Machine-learning estimates, not calculations

Crystal  Symmetry  System  Functional  Result
wurtzite AlN  P63mc  Cl on N's site next to interstitial Co  ML-HSE06  complex binding energy (positive = bound) for (Cl_N-Co_i)⁺⁴ from Cl_N⁺² + Co_i⁺² -2.02 eV
2H-MoS2  -  phosphorus at the molybdenum position adjacent to tungsten at the molybdenum position  ML-estimated HSE06  complex binding energy (positive = bound) for (P_Mo-W_Mo)⁰ from P_Mo⁰ + W_Mo⁰ -0.1 eV
alpha-Al2O3  -  iron at the aluminum position adjacent to phosphorus at the oxygen position  ML-HSE06  complex binding energy (positive = bound) for (Fe_Al-P_O)⁻³ from Fe_Al⁻² + P_O⁻¹ -0.23 eV
diamond-cubic Ge  -  substitutional boron adjacent to substitutional antimony  ML-estimated HSE06  complex binding energy (positive = bound) for (B_Ge-Sb_Ge)⁰ from B_Ge⁻¹ + Sb_Ge⁺¹ 0.34 eV